Within ML-r2SCAN+rVV10, the calcium bismuth nitride Ca₉Bi₃N₂ (No. 164) is found to have an imaginary dielectric function ε2 (interband only) at 0.75 eV of 9.4.
Within ML-r2SCAN, the strontium nickel germanide SrNi₂Ge₂ (No. 70) is found to have an imaginary dielectric function ε2 (interband only) at 0.75 eV of 38.8.
O5AgZn6 (Cmmm) was studied in ML-r2SCAN, where its imaginary dielectric function ε2 (interband only) at 0.75 eV equals 2.83.
Within ML-r2SCAN, Y₂SiSn₂ (No. 15) is found to have an imaginary dielectric function ε2 (interband only) at 0.75 eV of 37.4.
intermetallic Mg₅TiIr₄ (No. 123) was studied in ML-r2SCAN, where its imaginary dielectric function ε2 (interband only) at 0.75 eV equals 49.5.
Within ML-r2SCAN, the nickel indium telluride Ni₅InTe (No. 123) is found to have an imaginary dielectric function ε2 (interband only) at 0.75 eV of 68.
the barium indium gallium germanide BaInGa₂Ge (No. 44) was studied in ML-r2SCAN, where its imaginary dielectric function ε2 (interband only) at 0.75 eV equals 36.8.
the nickel vanadium oxide Ni₃V₄O₁₂ (No. 204) was studied in ML-r2SCAN+U, where its imaginary dielectric function ε2 (interband only) at 0.75 eV equals 6.5.